| Compound | Theory | Remark | Barrier height ΦBn [eV] |
|---|---|---|---|
| Re(0001)–single-layer GaS interface | ML-r²SCAN+rVV10 with HSE06 band edges | this method failed a lab check | 0.7 |
| Ru(0001)–single-layer ZrS3 interface | ML-r²SCAN+rVV10 with HSE06 band edges | this method failed a lab check | 0.2 |
| Ru(0001)–single-layer MoS2 interface | ML-r²SCAN+rVV10 with HSE06 band edges | this method failed a lab check | 0.7 |
| monolayer SnO on RuAl(110) | ML-r²SCAN+rVV10 with HSE06 band edges | this method failed a lab check | 1.9 |
| Ir(100)–single-layer ZrSe2 interface | ML-r²SCAN+rVV10 with HSE06 band edges | this method failed a lab check | 0.5 |
| Td-WTe2–single-layer WSSe (Se side down) interface | ML-r²SCAN+rVV10 with HSE06 band edges | this method failed a lab check | 1.3 |
| TiN(110)–single-layer BiOCl interface | ML-r²SCAN+rVV10 with HSE06 band edges | this method failed a lab check | -0.4 |
| Mo(100)–single-layer PtS2 interface | ML-r²SCAN+rVV10 with HSE06 band edges | this method failed a lab check | 1.7 |
| monolayer MoTe2 on TaSe2 | ML-r²SCAN+rVV10 with HSE06 band edges | this method failed a lab check | 1.4 |
| TaC(100)–single-layer MoSi2N4 interface | ML-r²SCAN+rVV10 with HSE06 band edges | this method failed a lab check | 0.0 |
| NbC(100)–single-layer PdS2 interface | ML-r²SCAN+rVV10 with HSE06 band edges | this method failed a lab check | 0.6 |
| monolayer Bi2Se3 on Ag(111) | ML-r²SCAN+rVV10 with HSE06 band edges | this method failed a lab check | -0.9 |
| MoSi2(110)–single-layer PtSe2 interface | ML-r²SCAN+rVV10 with HSE06 band edges | this method failed a lab check | 0.8 |
| Au(111)–single-layer MoTe2 interface | ML-r²SCAN+rVV10 with HSE06 band edges | this method failed a lab check | 0.6 |
| Bi(01-12)–single-layer BiOBr interface | ML-r²SCAN+rVV10 with HSE06 band edges | this method failed a lab check | -0.3 |
| Ca2N–single-layer GaTe interface | ML-r²SCAN+rVV10 with HSE06 band edges | this method failed a lab check | 0.5 |